Sc$_{4}$RhSn$_{2}$Ti in R$\bar{3}$m, No. 166 by ML-r²SCAN → interband ε$_{2}$ averaged over 800–2500 nm 32.0
Y$_{2}$CoPtAl$_{4}$ in Amm2, No. 38 by ML-r²SCAN → interband ε$_{2}$ averaged over 800–2500 nm 26.9
LaB$_{4}$SnAs$_{2}$ in P4/mmm, No. 123 by ML-r²SCAN → interband ε$_{2}$ averaged over 800–2500 nm 20.1
YTa$_{12}$Nb$_{10}$Ge in R$\bar{3}$m, No. 166 by ML-r²SCAN → interband ε$_{2}$ averaged over 800–2500 nm 61.2